# Machine-learning estimates for real and hypothetical materials

formula  space group  theory  distance to the next valence band of its spin [eV]
Li2CdMn3O8  P4_332  ML-r2SCAN+U  0.00
K4SbPu3S8  P222  ML-r2SCAN+rVV10  0.01
Na4NiAs2  R-3m  ML-r2SCAN+rVV10  0.02
K2Tl3NpO6  C2/m  ML-DFT-r2SCAN  0.29
MgVP4S12  C2/c  ML-r2SCAN+U  0.01
Ba3Na2IrPb6F30  P422  ML-DFT-r2SCAN  0.01
AgGdCoWO6  P21  ML-r2SCAN+U  0.00
Cr3F8  P2_1/c  ML-DFT-r2SCAN  0.00
C6H20CuNiO16  P-1  ML-r2SCAN+U+rVV10  0.50
GdBi2O4I  P4/mmm  ML-DFT-r2SCAN  0.04
Fr2TlCrBr6  Fm-3m  ML-r2SCAN+U+rVV10  0.17
BaMn3(N2O7)2  P2_1/c  ML-r2SCAN+U  0.00